Surrogate-model predictions

anatase TiO2, complex of Sn occupying one Ti site and the Mn interstitial at nearest-neighbour separation by estimated HSE06 → binding energy associated with Sn_Ti(0) + Mn_i(+6) → Sn_Ti–Mn_i(+6) -0.05 eV
zinc-blende GaAs in F-43m, C_As-Cl_i pair by estimated HSE06 (remark: shallow levels aren't counted) → 0/-1 thermodynamic level (from VBM) 1.17 eV
wurtzite GaN, Cd on the Ga sublattice paired with N at an interstitial site at nearest-neighbour distance by ML-HSE06 (remark: shallow levels aren't counted) → transition level above valence band (+2/+1) 0.79 eV
bixbyite In2O3, Fe atom at an interstitial site beside Mo on the In site by surrogate HSE06 (remark: shallow levels aren't counted) → depth of the +3/+2 level below the CBM 0.75 eV
monoclinic Ga2O3, Mg on the Ga sublattice next to substitutional Si on the O site by surrogate HSE06 → binding energy (positive if they attract) (between neutral defects) 1.95 eV
YOF in R-3m, Nb_i(0), rhombohedral by ML-predicted r2SCAN → migration barrier 1.76 eV
LaAlO3 in R-3c, S interstitial in charge state -2, rhombohedral by estimated r2SCAN → migration barrier 1.25 eV
Rh in Fm-3m, Ga migration by the vacancy mechanism, fcc, on Rh's site, paired with a vacancy of Rh by ML-estimated r2SCAN → hopping barrier for long-range diffusion 1.73 eV
Y2O3 in Ia-3, Al migration by the interstitial mechanism, bixbyite, charge -1 by ML-predicted r2SCAN → energy barrier for diffusion (excluding formation) 1.28 eV
Si-I, one Si atom in an interstitial position as a nearest neighbour of an extra H atom between lattice sites by ML-estimated HSE06 → neutral complex dissociation energy 2.33 eV
Al2O3 in R-3c, Co in interstitial configuration with charge 0, corundum by surrogate HSE06 → migration barrier 1.66 eV
polar orthorhombic HfO2, mobile interstitial N, q = -3 by estimated r2SCAN → migration enthalpy 1.31 eV